NaEr(SO4)2 (P21/m), at 300 K; ML-r²SCAN; median speed (heat carriers): 2.3 km/s
Cs2PdBr4 (P4/mmm, No. 123); ML-r2SCAN+rVV10; distance to the next valence band: 0.01 eV